Estimated by a model fitted to DFT

La₄Ti₃O₁₂(0001) on LiNbO₂(0001) was studied in estimated r²SCAN+rVV10, where its work of interfacial separation equals 1.58 J m⁻².
Ir(111) bonded to TiAl-terminated Ti₃AlC(001) (antiperovskite type) was studied in estimated r²SCAN+rVV10 (remark: this method has passed no lab check, and failed one on pairs that react), where its work of separation (WoS) equals 4.76 J m⁻².
Within estimated r²SCAN+rVV10, Rh(111) on bcc W(111) is found to have a work of interfacial separation of 5.51 J m⁻².
Within estimated r²SCAN+rVV10, CuZn(110) on W-ended W2B(001) (CuAl2 structure) (remark: this method has passed no lab check, and failed one on pairs that react) is found to have a work of separation (WoS) of 3.99 J m⁻².
Within estimated r²SCAN+rVV10, BiCuS₂(001) on AcOBr(001) is found to have a work of interfacial separation of 0.25 J m⁻².
Within estimated r²SCAN+rVV10, ZrRu(100) on GeF₂(011) (remark: this method failed a lab check: work of separation) is found to have a work of interfacial separation of 3.01 J m⁻².
Within estimated r²SCAN+rVV10, In(101) on TlBiTe₂(0001) (remark: this method failed a lab check: work of separation) is found to have a work of interfacial separation of 0.53 J m⁻².
Pt₂Ge(101̄1) on V(100) was studied in estimated r²SCAN+rVV10, where its work of interfacial separation equals 4.84 J m⁻².
SrHg(111) on ZrSi₂(010) was studied in estimated r²SCAN+rVV10, where its work of interfacial separation equals 1.75 J m⁻².
LaMg(110) on Ca₂SnO₄(101) was studied in estimated r²SCAN+rVV10 (remark: this method failed a lab check: work of separation), where its work of interfacial separation equals 2.21 J m⁻².
Within estimated r²SCAN+rVV10, Si(111) on LiH(100) is found to have a work of interfacial separation of 0.89 J m⁻².
Within estimated r²SCAN+rVV10, V₃Sn(111) on ThNi₂(0001) is found to have a work of interfacial separation of 5.07 J m⁻².
Al3Sc(111) on Ni2B(112) (CuAl2 structure) was studied in estimated r²SCAN+rVV10 (remark: this method has passed no lab check, and failed one on pairs that react), where its work of separation (WoS) equals 3.87 J m⁻².
Within estimated r²SCAN+rVV10, Fm-3m GdSb(100) on P213 FeSi(100) (remark: this method failed a lab check: work of separation) is found to have a work of interfacial separation of 2.33 J m⁻².
V(110) bonded to RuO₂(110) (rutile type) was studied in estimated r²SCAN+rVV10 (remark: this method has passed no lab check, and failed one on pairs that react), where its work of separation (WoS) equals 5.86 J m⁻².
I-4 Ni3P(100) on Fm-3m LaMg3(110) was studied in estimated r²SCAN+rVV10, where its work of interfacial separation equals 2.95 J m⁻².
Sr(101̄0) on BaAgSb(0001) was studied in estimated r²SCAN+rVV10 (remark: this method failed a lab check: work of separation), where its work of interfacial separation equals 0.79 J m⁻².
Within estimated r²SCAN+rVV10, V(100) on ZnCr₂O₄(100) (remark: this method failed a lab check: work of separation) is found to have a work of interfacial separation of 3.71 J m⁻².
Within estimated r²SCAN+rVV10, Fe₂B(101) on BaZrN₂(001) (remark: this method failed a lab check: work of separation) is found to have a work of interfacial separation of 1.01 J m⁻².
Within estimated r²SCAN+rVV10, TaN(101̄1) [P6̄2m] on FePt(101) is found to have a work of interfacial separation of 2.83 J m⁻².
Within estimated r²SCAN+rVV10, Mo₂C(101) on TlF₃(010) (remark: this method failed a lab check: work of separation) is found to have a work of interfacial separation of 4.4 J m⁻².
HfN(100) on LaSn₃(100) was studied in estimated r²SCAN+rVV10, where its work of interfacial separation equals 1.66 J m⁻².
Within estimated r²SCAN+rVV10, In(101) bonded to ZrSi(210) (FeB type) (remark: this method has passed no lab check, and failed one on pairs that react) is found to have a work of separation (WoS) of 1.67 J m⁻².
LiPb(101̄1) on Gd₂Ti₂O₇(100) was studied in estimated r²SCAN+rVV10 (remark: this method failed a lab check: work of separation), where its work of interfacial separation equals 1.53 J m⁻².
NdCd(110) on VRh₃(100) was studied in estimated r²SCAN+rVV10, where its work of interfacial separation equals 3.61 J m⁻².
Within estimated r²SCAN+rVV10, Fm-3m NbN(100) on Fm-3m NaCl(100) (remark: this method failed a lab check: work of separation) is found to have a work of interfacial separation of 0.35 J m⁻².
Within estimated r²SCAN+rVV10, Sn(100) on NdGa₂(0001) is found to have a work of interfacial separation of 2.06 J m⁻².
ScPd₃(110) on LaPt₂(110) was studied in estimated r²SCAN+rVV10, where its work of interfacial separation equals 3.67 J m⁻².
NiAl(110) on Ni(110) was studied in estimated r²SCAN+rVV10, where its work of interfacial separation equals 3.87 J m⁻².
Within estimated r²SCAN+rVV10, Re(0001) on KTaO3(110) (cubic perovskite structure) (remark: this method failed a lab check: a work of adhesion's change between two substrates) is found to have a work of separation (WoS) of 0.93 J m⁻².
TiN(100) on ZrW₂(100) was studied in estimated r²SCAN+rVV10, where its work of interfacial separation equals 2.68 J m⁻².
Within estimated r²SCAN+rVV10, ThNi₂(101̄0) on RuAl(110) is found to have a work of interfacial separation of 4.18 J m⁻².